Q: What does ML-r²SCAN+rVV10 give for amorphous Ga41Se33Te26 (remark: a learned potential made the glass)?
A: The density ρ is 5.06 g/cm^3.